Surrogate-model predictions

Within estimated HSE06 hybrid DFT, Si_i–Pd_Si in diamond cubic Si (Fd-3m) is found to have an E_b ((Pd_Si-Si_i)•• formed from Pd_Si× + Si_i••, energy cost of separating the pair) of 1.8 eV. Within ML-predicted HSE06 hybrid DFT, Cl_C–Be_Si in 3C-SiC (F-43m) is found to have an E_b ((Be_Si-Cl_C)′ formed from Be_Si′′ + Cl_C•, energy cost of separating the pair) of 3.13 eV.